Approximate values from a learned model for possibly hypothetical materials (not calculations):

With ML-r²SCAN, we obtain for SnCo8ScY7Ge7 in Amm2 a universal anisotropy index of 0.3.